Properties predicted by machine learning for real and hypothetical materials (not first-principles results).

LiMgGeO5B (Pbam, orthorhombic) was studied in ML-r2SCAN+rVV10, where its enthalpy of formation equals -2.49 eV per atom.